Estimates for ideal, clean interfaces

Crystal & Theory & Remark & Separation work [J m⁻²] \\
\hline
cubic BaF₂(110) on a tetragonal AgInSe₂(101) substrate & estimated r2SCAN+rVV10 & - & 0.45 \\
cubic Nb₃Al₂C(100) on a cubic MgTe₂(100) substrate & estimated r2SCAN+rVV10 & this method failed a lab check: work of separation & 1.97 \\
Pnma Ni2Ge(100) on P63/mcm Hf5Ge3(0001) & estimated r2SCAN+rVV10 & - & 3.93 \\
I4/mcm Ta2Si(101) on P6/mmm AlB2(10-11) & estimated r2SCAN+rVV10 & - & 3.6 \\